Machine-learning estimates, not calculations

wurtzite GaN, substitutional Ga on the N sublattice next to Te substituting for N by ML-predicted HSE06 -> charge-conserving binding energy for Ga_N(0) + Te_N(+1) → Ga_N–Te_N(+1) 0.61 eV
alpha-Al2O3 [R-3c], Sr substituting for Al immediately neighbouring substitutional C on the O site by ML-predicted HSE06 -> stabilization energy of the pair in C_O(+3) + Sr_Al(-1) → C_O–Sr_Al(+2) 2.87 eV
m-HfO2, Cu interstitial beside an O vacancy by ML-HSE06 -> neutral-state association energy 1.71 eV
bixbyite In2O3, single Te atom replacing O with Sn at a site normally held by In as its nearest neighbour by surrogate HSE06 -> fixed-charge binding energy (q = +1) 0.07 eV
c-Si, Cl substituting for Si next to C on the Si sublattice by estimated HSE06 -> binding energy (positive if they attract) (between neutral defects) 1.24 eV
α-quartz SiO2 [P3221], Ag_Si-Ca_Si pair by surrogate HSE06 -> binding energy (positive if they attract) (between neutral defects) 2.78 eV